Estimates from a network trained on simulations for materials that may not exist

We ran ML-DD-r²SCANH with spin-orbit coupling on K8Ag4InGa3As8 [#16] and found that its predicted band gap Eg is 1.14 eV. We ran ML-r²SCAN+U on Mn2LaO2(BO3) [#55] and found that its bulk modulus B0 is 129 GPa. We ran ML-r²SCAN+rVV10 with HSE06 band edges on P-3m1 PtSe2(0001) on F-43m BeS(110) (remark: this method failed a lab check) and found that its electron injection barrier is 1.78 eV. We ran ML-r²SCAN+rVV10 on bilayer TaTe2I2 (remark: this method failed a lab check) and found that its separation energy per unit area is 0.243 J/m². We ran ML-DFT (r2SCAN) on Ga3AsTeSe2 [Cm] and found that its effective mass of holes is 0.52 mₑ. We ran ML-DFT (r2SCAN) on amorphous Ti47Ta29S24 oxide (remark: a learned potential made the glass) and found that its ε(0) is 17.9. When Re2Sb4O13 [#2] is calculated with ML-r²SCAN+rVV10, the average electron effective mass is 4.4 mₑ. We ran ML-r²SCAN+rVV10 with HSE06 band edges on a trigonal Ta2C(01-11) contact to cubic ScN(100) (remark: this method failed a lab check) and found that its electron injection barrier is -0.08 eV. We ran ML-DFT (r2SCAN) on Ca2Al4Ga3 [#64] and found that its shear modulus is 38.2 GPa. When Nb on Ti's site in Ca2Ti3O8 [C2/m] is calculated with ML-DD-RSH-CAM (remark: further charges may be stable), the (+1/0) donor level above the valence band is 4.55 eV. When amorphous TaBiOx (Ta:Bi = 88:12) is calculated with ML-r²SCAN+rVV10 (remark: a learned potential made the glass), the mass density is 7.71 g/cm³. We ran ML-r²SCAN with HSE06 band edges on P substituting for S (P_S) in Lu3BS6 [#36] (remark: further charges may be stable) and found that its (+1/0) donor level above the valence band is 0.88 eV.